# ML estimates for possibly hypothetical materials

- a-(ZrO₂)₀.₄₉(TiO₂)₀.₃₆(SiO₂)₀.₁₅: ML-r2SCAN (remark: a learned potential made the glass) low-frequency dielectric constant 21
- amorphous Y94Ni6 oxynitride with 26% N: ML-r2SCAN (remark: a learned potential made the glass) low-frequency dielectric constant 20
- amorphous Zn42Si26Ga18In14 oxide: ML-r2SCAN (remark: a learned potential made the glass) low-frequency dielectric constant 10
- a-(Ta₂O₅)₀.₄₉₃(TiO₂)₀.₅₀₇: ML-r2SCAN (remark: a learned potential made the glass) low-frequency dielectric constant 22
- a-(Ta₂O₅)₀.₄₉₃(HfO₂)₀.₂₉₉(WO₃)₀.₂₀₉: ML-r2SCAN (remark: a learned potential made the glass) low-frequency dielectric constant 17
- a-(SiO₂)₀.₇₂₄(Y₂O₃)₀.₁₄₉(WO₃)₀.₁₂₆: ML-r2SCAN (remark: a learned potential made the glass) low-frequency dielectric constant 7.5
- a-Zr₀.₄₉Hf₀.₄₇Al₀.₀₄O₁.₄₄N₀.₃₆: ML-r2SCAN (remark: a learned potential made the glass) low-frequency dielectric constant 24
- amorphous Al55Zr29Si16 oxynitride with 76% N: ML-r2SCAN (remark: a learned potential made the glass) low-frequency dielectric constant 15
- amorphous Zr89Fe11 oxide: ML-r2SCAN (remark: a learned potential made the glass) low-frequency dielectric constant 23
- a-(In₂O₃)₀.₃₇₉(MgO)₀.₃₈₆(TiO₂)₀.₂₃₄: ML-r2SCAN (remark: a learned potential made the glass) low-frequency dielectric constant 17
- a-(Al₂O₃)₀.₈₀₂(ZrO₂)₀.₁₀₈(GeO₂)₀.₀₉: ML-r2SCAN (remark: a learned potential made the glass) low-frequency dielectric constant 9
- amorphous P79Zn12Ta9 oxide: ML-r2SCAN (remark: a learned potential made the glass) low-frequency dielectric constant 6.2
- a-(HfO₂)₀.₉₆₄(P₂O₅)₀.₀₃₆: ML-r2SCAN (remark: a learned potential made the glass) low-frequency dielectric constant 18
- a-Hf₀.₆₃Mg₀.₂₅Ba₀.₁₂O₁.₅₁₁N₀.₀₈: ML-r2SCAN (remark: a learned potential made the glass) low-frequency dielectric constant 17
- a-Si₀.₆₃B₀.₃₇O₀.₃₇₄N₀.₉₆₁: ML-r2SCAN (remark: a learned potential made the glass) low-frequency dielectric constant 6.5
- a-(TiO₂)₀.₆₅₈(La₂O₃)₀.₂₂₈(Nb₂O₅)₀.₀₆₇(Al₂O₃)₀.₀₄₇: ML-r2SCAN (remark: a learned potential made the glass) low-frequency dielectric constant 25
- a-(B₂O₃)₀.₃₇₉(GeO₂)₀.₃₄₅(SiO₂)₀.₂₇₆: ML-r2SCAN (remark: a learned potential made the glass) low-frequency dielectric constant 4.1
- a-(Ta₂O₅)₀.₅₇₅(TiO₂)₀.₂₅₂(GeO₂)₀.₁₇₃: ML-r2SCAN (remark: a learned potential made the glass) low-frequency dielectric constant 18
- a-Sb₄₁Se₂₇S₃₂ (at.%): ML-r2SCAN (remark: a learned potential made the glass) low-frequency dielectric constant 25
- a-La₀.₄₉Si₀.₂₆Y₀.₂₅O₁.₂₆₈N₀.₂₄₁: ML-r2SCAN (remark: a learned potential made the glass) low-frequency dielectric constant 20
- a-(SiO₂)₀.₇₄₂(P₂O₅)₀.₂₅₈: ML-r2SCAN (remark: a learned potential made the glass) low-frequency dielectric constant 4.3
- a-(SiO₂)₀.₄₈(GeO₂)₀.₃₇(TeO₂)₀.₁₅: ML-r2SCAN (remark: a learned potential made the glass) low-frequency dielectric constant 5.8
- amorphous Zr75Ta25 oxide: ML-r2SCAN (remark: a learned potential made the glass) low-frequency dielectric constant 23
- a-(Al₂O₃)₀.₅₅₂(Ta₂O₅)₀.₁₇₂(MgO)₀.₂₇₆: ML-r2SCAN (remark: a learned potential made the glass) low-frequency dielectric constant 11